Machine-learning estimates, not calculations

Formula, Functional, Remark, Result
6H SiC(0001)A grown on SrBiO3(011) [P21/c], ML-r²SCAN+rVV10, -, work of separation (WoS) 4.55 J/m2
Ag(100) [Fm-3m] grown on Ni3Sn4(100) [C2/m], ML-r²SCAN+rVV10, -, work of separation (WoS) 2.05 J/m2
interface between Be(0001) and SrSnO3(001), ML-r²SCAN+rVV10, this method failed a lab check: a work of adhesion's change between two substrates, interfacial cleavage energy 2.29 J/m2
Bi2S3(100) [Pnma] grown on Bi2GeO5(110) [Cmc21], ML-r²SCAN+rVV10, -, work of separation (WoS) 0.51 J/m2
ZrS(001) [P4/nmm] grown on Zr2N2S(0001) [P63/mmc], ML-r²SCAN+rVV10, this method failed a lab check: work of separation, work of separation (WoS) 0.81 J/m2
Pm-3m BaSnO3(110) on I-42d AgInS2(110), ML-r²SCAN+rVV10, -, work of separation (WoS) 1.35 J/m2
Cu(111) [Fm-3m] grown on Ir2P(111) [Fm-3m], ML-r²SCAN+rVV10, -, work of separation (WoS) 3.23 J/m2
HgCdTe2(001) [P-4m2] [zincblende (100)] grown on Y2Ge2O7(001) [P43212], ML-r²SCAN+rVV10, -, work of separation (WoS) 0.6 J/m2